Estimates from a network trained on simulations for real and hypothetical materials:

Calculations on calcium zinc iodide (Ca$_2$ZnI$_6$) (P$\bar{3}$1m) with ML-HSE06 yield an estimated lowest direct bandgap including spin-orbit interaction of 3.35 eV.
With ML-r²SCAN, we obtain for barium zinc aluminum germanide (Ba$_2$Zn$_3$Al$_4$Ge) (P$\bar{4}$m2) an Im ε$_{inter}$ at ħω = 1 eV of 26.0.